## hafnium silicon boron oxide glass (Si/(Hf+Si+B) = 0.32, B/(Hf+Si+B) = 0.27)
ML-r2SCAN+rVV10 results
remark: a learned potential made the glass
Young modulus: 80 GPa